Machine-learning estimates (not calculations):

compound; space group; case; functional; remark; (+1/0) donor level above the valence band [eV]
In7AlP8; F-43m; interstitial P; ML-r2SCAN+rVV10 with HSE06 band edges; further charges may be stable; 0.80
Sr3Al2P4; C2/c; P vacancy; ML-HSE; further charges may be stable; 1.52
Na4CdUO6; C2/m; In_Cd center; ML-HSE; further charges may be stable; 2.74
Ba2CaO3; Immm; Ca_i center; ML-HSE; further charges may be stable; 3.58